Properties predicted by machine learning for possibly hypothetical materials (not first-principles results)

Formula	Space group	System	Method	Remark	Result
B1 LiF(100)/tetragonal AgGaS$_2$(101) stack	-	-	ML-r2SCAN+rVV10 with HSE06 band edges	-	VBO (LiF − AgGaS$_2$) -4.33 eV
InCa$_2$	No. 194	-	ML-r2SCAN meta-GGA	-	rigidity modulus 15.6 GPa
amorphous HfO$_2$-Y$_2$O$_3$-MgO (18.3 mol% Y$_2$O$_3$ and 9.5 mol% MgO, balance HfO$_2$)	-	-	ML-r2SCAN meta-GGA	a learned potential made the glass	ε(0) 18.9
Ra$_{12}$SrO$_{20}$	No. 107	-	ML-HSE06 hybrid DFT	-	predicted band gap 3.05 eV
HfRu deposited on Si(110)	-	-	ML-r2SCAN with HSE06 band edges	this method failed a lab check	Schottky barrier to the conduction band 0.41 eV
Gd2SnS5	C2/m	-	ML-r2SCAN meta-GGA	-	formation energy -1.63 eV per atom
CdSi$_4$O$_9$	No. 5	at 300 K	ML-r2SCAN meta-GGA	-	isotopically pure κ$_{ph}$ 3.5 W/m·K
Ga$_{16}$Ni$_{15}$RuSi$_{32}$	No. 5	-	ML-r2SCAN+rVV10	-	predicted band gap 0.00 eV
CuY$_4$Se$_2$S	No. 10	-	ML-r2SCAN meta-GGA	-	formation energy -1.64 eV per atom
Al$_{10}$PdBa$_3$O$_{20}$	No. 12	-	ML-r2SCAN meta-GGA	-	effective mass (holes) 4.3 m_e
amorphous Si$_{0.82}$Sr$_{0.18}$O$_x$N$_y$ (N/(N+O) = 0.28)	-	-	an ML model of a learned potential	-	mass density (ρ) 2.93 g/cc
amorphous Ga$_{0.78}$Al$_{0.15}$Sc$_{0.07}$O$_x$N$_y$ (N/(N+O) = 0.34)	-	-	ML-r2SCAN meta-GGA	a learned potential made the glass	predicted energy gap including band tails 2.50 eV
Pt$_5$Fe$_4$Ti$_5$ZrHf	No. 160	-	ML-DFT (PBEsol)	-	electrical resistivity at 300 K 53 μΩ-cm
PdSnCa2	P-6m2	-	ML-r2SCAN+rVV10	-	formation energy -0.73 eV per atom
amorphous S$_{31}$Te$_{28}$Sb$_{25}$Ge$_{10}$Ga$_6$	-	-	an ML model of a learned potential	-	mass density (ρ) 4.80 g/cc
Cu$_3$CoSc$_2$	No. 191	-	ML-r2SCAN meta-GGA	-	formation energy -0.17 eV per atom